| Formula | Symmetry | Theory | Estimated energy band gap [eV] |
|---|---|---|---|
| Sc8Ti4Al3Ru9 | I-4m2 | ML-r2SCAN meta-GGA | 0.0 |
| Mo5Si2As2 | C2/m | ML-GGA-PBEsol | 0.0 |